Estimates for ideal, clean interfaces

We ran surrogate r2SCAN+rVV10 on ScAl3(111)/CeO2(111) (remark: this method failed a lab check: work of separation) and found that its work per unit area to separate the interface into two free surfaces is 1.94 J/m^2.
When Y5Si3(0001)/Sb2TeSe2(0001) is calculated with surrogate r2SCAN+rVV10 (remark: this method failed a lab check: work of separation), the work per unit area to separate the interface into two free surfaces is 2.29 J/m^2.
We ran surrogate r2SCAN+rVV10 on a Sr(001)/C40-type NbSi2(0001) stack (remark: this method has passed no lab check, and failed one on pairs that react) and found that its reversible work per unit area to separate the interface into two free surfaces is 1.76 J/m^2.
We ran surrogate r2SCAN+rVV10 on Ga(001)/Y4C5(110) and found that its work per unit area to separate the interface into two free surfaces is 1.82 J/m^2.
We ran surrogate r2SCAN+rVV10 on Pm-3m ThTe(110) on Fm-3m Co2FeSi(100) and found that its work per unit area to separate the interface into two free surfaces is 2.95 J/m^2.
When SrF2(111)/Sr3P2O8(0001) is calculated with surrogate r2SCAN+rVV10, the work per unit area to separate the interface into two free surfaces is 0.38 J/m^2.
When Zn(0001) on HfO2(100) (polar orthorhombic hafnia structure) is calculated with surrogate r2SCAN+rVV10 (remark: this method failed a lab check: a work of adhesion's change between two substrates), the reversible work per unit area to separate the interface into two free surfaces is 0.56 J/m^2.
We ran surrogate r2SCAN+rVV10 on Hf5Ge3(0001)/Zr5Si3(0001) and found that its work per unit area to separate the interface into two free surfaces is 4.47 J/m^2.
We ran surrogate r2SCAN+rVV10 on Sb(0001) on LaInO3(001) (orthorhombic perovskite structure) (remark: this method failed a lab check: a work of adhesion's change between two substrates) and found that its reversible work per unit area to separate the interface into two free surfaces is 0.49 J/m^2.
When LiGa(111)/Na(111) is calculated with surrogate r2SCAN+rVV10, the work per unit area to separate the interface into two free surfaces is 0.72 J/m^2.
We ran surrogate r2SCAN+rVV10 on Pd2Ge(10-10)/NbTe4(100) and found that its work per unit area to separate the interface into two free surfaces is 1.43 J/m^2.
We ran surrogate r2SCAN+rVV10 on HoAs(100)/Bi2In4S9(100) (remark: this method failed a lab check: work of separation) and found that its work per unit area to separate the interface into two free surfaces is 0.58 J/m^2.
When CsPbF3(110)/CaS(100) is calculated with surrogate r2SCAN+rVV10, the work per unit area to separate the interface into two free surfaces is 0.7 J/m^2.
When CaMg2Sb2(0001)/TlErS2(0001) is calculated with surrogate r2SCAN+rVV10, the work per unit area to separate the interface into two free surfaces is 0.29 J/m^2.
When an Y(0001)/wolframite-type MgWO4(010) stack is calculated with surrogate r2SCAN+rVV10 (remark: this method failed a lab check: a work of adhesion's change between two substrates), the reversible work per unit area to separate the interface into two free surfaces is 2.32 J/m^2.
When CoSi2(110)/LaCu2(0001) is calculated with surrogate r2SCAN+rVV10, the work per unit area to separate the interface into two free surfaces is 2.95 J/m^2.
We ran surrogate r2SCAN+rVV10 on TaSe3(10-2)/Mo3Ge(100) and found that its work per unit area to separate the interface into two free surfaces is 2.17 J/m^2.
We ran surrogate r2SCAN+rVV10 on Ge(100)/PbI2(0001) and found that its work per unit area to separate the interface into two free surfaces is 0.25 J/m^2.
We ran surrogate r2SCAN+rVV10 on δ-NbN(100)/Y2Ti2O7(100) (remark: this method failed a lab check: work of separation) and found that its work per unit area to separate the interface into two free surfaces is 1.45 J/m^2.
We ran surrogate r2SCAN+rVV10 on RuB2(110)/HfH2(112) and found that its work per unit area to separate the interface into two free surfaces is 3.14 J/m^2.
We ran surrogate r2SCAN+rVV10 on VIr3(111)/NiCl2(0001) (remark: this method failed a lab check: work of separation) and found that its work per unit area to separate the interface into two free surfaces is 0.36 J/m^2.
We ran surrogate r2SCAN+rVV10 on P63/mmc LiO(10-12) on Fm-3m PbS(100) and found that its work per unit area to separate the interface into two free surfaces is 0.9 J/m^2.
We ran surrogate r2SCAN+rVV10 on Rh(111)/W2B(001) and found that its work per unit area to separate the interface into two free surfaces is 6.14 J/m^2.
When Ba3GeO(010)/CaWO4(001) is calculated with surrogate r2SCAN+rVV10, the work per unit area to separate the interface into two free surfaces is 0.93 J/m^2.